Estimates for ideal, clean interfaces

estimated r²SCAN+rVV10 run on Be(0001)/Mg-terminated MgB2(0001) (remark: this method has passed no lab check, and failed one on pairs that react) finished: separation work = 2.41 J/m2
estimated r²SCAN+rVV10 run on monoclinic Nb2Se(100)/rhombohedral IrF3(10-11) interface (remark: this method failed a lab check: work of separation) finished: ideal work of separation (W_sep) = 2.48 J/m2